Machine-learning estimates, not calculations

rutile SnO2, Hf_i, q = +3 / ML-estimated HSE06 / migration barrier: 1.41 eV